Machine-learning estimates, not calculations

Crystal & Space group & System & Theory & Remark & Result \\
\hline
baddeleyite-type HfO2 & - & nearest-neighbor pair of a vacant Hf site and substitutional N on the O sublattice & ML-predicted HSE06 & shallow levels aren't counted & transition level below conduction band (+3/+1) 3.76 eV \\
InGaZnO4 & P2/m & Cr at an interstitial site directly beside the Ca_In substitutional defect, an ordered alloy & estimated HSE06 & shallow levels aren't counted & depth of the +1/0 level below the CBM 0.59 eV \\